Estimates, from a fitted model

Columns: ML-estimated band gap [electron volts]; ML-estimated Young's modulus [GPa]; ML-estimated thermal conductivity [W/mK]; ML-estimated Debye temperature [K]; ML-estimated average atomic volume [Å³]
NaNiBiH2O5: 2.03 102 2.54 380 10.59
Ni6O5Cl2: 3.11 122 9.5 420 12.09
BaAlCl5: 7.45 23.9 0.84 200 28.6
Be0.95Mg0.05O: 9.67 319 50.1 1100 7.48
Ca2GaNbO6: 3.88 211 3.04 550 11.49
monoclinic Rb0.9K0.1AsS2 (P21/c): 2.37 19.9 0.96 170 29.0
Gd2TlAg3Te5: 0.88 46.9 0.470 160 29.3
TbAgO2: 3.43 88 5.5 270 16.72
K6GaSb3F24: 6.26 29.5 1.29 240 15.53
KV2I1.8Br1.2O13: 2.56 42.4 1.01 260 15.41
Ag2FeSiO4: 2.26 66 1.31 290 12.86
Cs2Nd4GeO9: 4.52 104 1.13 320 17.31
AlAs0.77Sb0.23: 1.75 96 21.5 360 24.0
LiZnAlS3: 4.31 66 3.86 370 19.81
Ca7(GeSe3)5: 2.15 51 1.49 240 26.2
Ba2Cd3Se5: 2.21 51 0.92 190 29.0
Ho4Ti(SeS)4: 0.42 84 0.91 250 23.0
H2CuC: 2.88 46.4 4.97 360 8.96
Ga1.23In0.77Se4Hg: 1.78 49.3 1.03 190 26.3
platinum monobromide: 1.22 29.6 9.4 130 23.4
orthorhombic ScAgHfSe4 (Imma): 1.10 56 1.02 200 24.2
TlNb0.95Ru0.05O4: 3.16 120 2.56 330 12.80
Ba3Sm2P4S16: 3.28 43.8 0.92 240 25.0
Sr1.6Ba0.4NiWO6: 3.18 177 2.54 420 12.52
La2.4Sm0.6InGe0.5S7: 2.29 76 0.82 280 23.5
rubidium hexabromoplatinate: 1.81 17.8 0.65 120 31.6
rhombohedral Dy4Ge3O6Se6 (R-3): 2.30 76 1.77 250 19.86
Ba2YInO0.1Se4.9: 2.33 57 0.76 210 29.4
Na2GeSe3: 2.39 25.8 0.98 190 26.7
triclinic VMg2BiO6 (P-1): 2.90 106 2.15 390 12.91
AsIn0.95Pr0.05SeSn: 0.53 45.8 1.55 190 27.2
K3Ta2AsSe10.9Te0.1: 1.54 25.0 0.65 160 27.9